Machine-learning estimates, not calculations

[surrogate r²SCAN+rVV10] Au (100) [Fm-3m] deposited on Mo2B (211) [I4/mcm]: work per unit area to separate the interface into two free surfaces = 3.2 J/m2
[surrogate r²SCAN+rVV10] HfB2 (0001) [P6/mmm] deposited on In (101) [I4/mmm]: work per unit area to separate the interface into two free surfaces = 3.02 J/m2